Estimated by a model fitted to DFT

bulk 2H-WSe2, first-neighbour pair formed by Sr occupying one W site and the S_Se substitutional defect by surrogate HSE06 => binding energy of the complex formed via S_Se(0) + Sr_W(-3) → S_Se–Sr_W(-3) 0.28 eV